Task: estimate the ML-r2SCAN+U result for a neutral O vacancy in Rb2Pt(IO3)6 [R-3] (O-rich).
Answer: E_f 1.39 eV